Machine-learning estimates, not calculations

crystal & symmetry & case & theory & remark & result \\
\hline
Si-I & - & Sb-Ag pair ($\mathrm{Sb_{Si}}$–$\mathrm{Ag_{Si}}$) & ML-estimated HSE06 & shallow levels aren't counted & trap level E$_t$ − E$_v$ (0/-) 0.79 eV \\
rutile GeO2 & P42/mnm & Mo on Ge's site next to N on O's site & surrogate HSE06 & - & association energy (neutral defects, positive = bound) 1.76 eV \\